Output of a DFT surrogate for real and hypothetical materials (not simulated directly).

With ML-DFT-r2SCAN, we obtain for Ga<sub>3</sub>NiY<sub>2</sub> (Cm, monoclinic) an absorptive part of the interband relative permittivity at 1.25 eV of 26.1.
Calculations on Ca2IrRuS6 (P4/mmm) with ML-DFT-r2SCAN yield an absorptive part of the interband relative permittivity at 1.25 eV of 6.4.
Calculations on Ba<sub>2</sub>Ge<sub>3</sub>Pt (Fmmm, orthorhombic) with ML-DFT-r2SCAN yield an absorptive part of the interband relative permittivity at 1.25 eV of 14.9.
With ML-DFT-r2SCAN, we obtain for Ca<sub>2</sub>Sr (I4/mmm, tetragonal) an absorptive part of the interband relative permittivity at 1.25 eV of 12.7.
Calculations on SrRhCu2 (R-3m) with ML-DFT-r2SCAN yield an absorptive part of the interband relative permittivity at 1.25 eV of 18.8.
Calculations on Ti2Rh3 (I4/mmm) with ML-DFT-r2SCAN yield an absorptive part of the interband relative permittivity at 1.25 eV of 26.2.
Calculations on GaIrZr (Pnma, orthorhombic) with ML-DFT-r2SCAN yield an absorptive part of the interband relative permittivity at 1.25 eV of 27.2.
With ML-DFT-r2SCAN, we obtain for AuLuSc<sub>2</sub>Te (P4/mmm, tetragonal) an absorptive part of the interband relative permittivity at 1.25 eV of 20.0.
With ML-DFT-r2SCAN, we obtain for Sc10Ge4Se4S (C2/m) an absorptive part of the interband relative permittivity at 1.25 eV of 11.5.
With ML-DFT-r2SCAN, we obtain for Ba<sub>2</sub>RuZr<sub>2</sub> (I4/mmm, tetragonal) an absorptive part of the interband relative permittivity at 1.25 eV of 21.4.
Calculations on Mg<sub>6</sub>Sr<sub>2</sub>Zn<sub>3</sub> (P-62m, hexagonal) with ML-DFT-r2SCAN yield an absorptive part of the interband relative permittivity at 1.25 eV of 20.8.
Calculations on CuNi<sub>8</sub>PdSn<sub>8</sub> (P-6m2, hexagonal) with ML-DFT-r2SCAN yield an absorptive part of the interband relative permittivity at 1.25 eV of 23.7.
Calculations on LaAgRh (Imm2) with ML-DFT-r2SCAN yield an absorptive part of the interband relative permittivity at 1.25 eV of 24.1.
With ML-DFT-r2SCAN, we obtain for B<sub>6</sub>LaRh<sub>12</sub> (R-3m, rhombohedral) an absorptive part of the interband relative permittivity at 1.25 eV of 35.0.
Calculations on Sc<sub>5</sub>YZn<sub>6</sub> (Immm, orthorhombic) with ML-DFT-r2SCAN yield an absorptive part of the interband relative permittivity at 1.25 eV of 14.3.
Calculations on Ca<sub>2</sub>Ga<sub>3</sub>Sr (Cmmm, orthorhombic) with ML-DFT-r2SCAN yield an absorptive part of the interband relative permittivity at 1.25 eV of 18.2.
With ML-DFT-r2SCAN, we obtain for Au<sub>5</sub>Cr<sub>3</sub>Fe<sub>2</sub>Ti<sub>2</sub>V<sub>2</sub> (P4mm, tetragonal) an absorptive part of the interband relative permittivity at 1.25 eV of 32.2.
Calculations on GaIrSc (Pnma, orthorhombic) with ML-DFT-r2SCAN yield an absorptive part of the interband relative permittivity at 1.25 eV of 26.5.
With ML-DFT-r2SCAN, we obtain for CrN<sub>2</sub>Th (Pmmn, orthorhombic) an absorptive part of the interband relative permittivity at 1.25 eV of 9.8.
With ML-DFT-r2SCAN, we obtain for Ag<sub>5</sub>As<sub>4</sub>Sc<sub>4</sub> (R3m, rhombohedral) an absorptive part of the interband relative permittivity at 1.25 eV of 15.2.
With ML-DFT-r2SCAN, we obtain for In<sub>2</sub>LuNi<sub>10</sub>Y<sub>3</sub> (Cmcm, orthorhombic) an absorptive part of the interband relative permittivity at 1.25 eV of 36.7.
With ML-DFT-r2SCAN, we obtain for AlGaHf<sub>2</sub>P<sub>4</sub>Rh<sub>10</sub> (R3m, rhombohedral) an absorptive part of the interband relative permittivity at 1.25 eV of 27.9.
With ML-DFT-r2SCAN, we obtain for MoCr3Cu2C2 (P3m1) an absorptive part of the interband relative permittivity at 1.25 eV of 37.0.
With ML-DFT-r2SCAN, we obtain for NbNiO3 (P21/m) an absorptive part of the interband relative permittivity at 1.25 eV of 4.32.
With ML-DFT-r2SCAN, we obtain for AuCoCr<sub>2</sub> (F-43m, cubic) an absorptive part of the interband relative permittivity at 1.25 eV of 27.0.
With ML-DFT-r2SCAN, we obtain for B<sub>8</sub>BaCa<sub>3</sub>Co<sub>4</sub>Ni<sub>4</sub> (I-4m2, tetragonal) an absorptive part of the interband relative permittivity at 1.25 eV of 23.2.
Calculations on Co<sub>4</sub>MgNRu<sub>2</sub> (P4/mmm, tetragonal) with ML-DFT-r2SCAN yield an absorptive part of the interband relative permittivity at 1.25 eV of 42.7.
Calculations on AsFe<sub>4</sub>GeTe<sub>4</sub> (C2, monoclinic) with ML-r2SCAN+rVV10 yield an absorptive part of the interband relative permittivity at 1.25 eV of 17.6.
With ML-DFT-r2SCAN, we obtain for AgCuGa (P6<sub>3</sub>mc, hexagonal) an absorptive part of the interband relative permittivity at 1.25 eV of 21.0.
Calculations on CuIrZn<sub>6</sub> (Pmm2, orthorhombic) with ML-DFT-r2SCAN yield an absorptive part of the interband relative permittivity at 1.25 eV of 29.4.
With ML-DFT-r2SCAN, we obtain for CoCr<sub>3</sub>Ni<sub>10</sub>Sb<sub>13</sub> (Immm, orthorhombic) an absorptive part of the interband relative permittivity at 1.25 eV of 27.9.
With ML-r2SCAN+rVV10, we obtain for BiGa<sub>2</sub>Sb (R-3m, rhombohedral) an absorptive part of the interband relative permittivity at 1.25 eV of 41.5.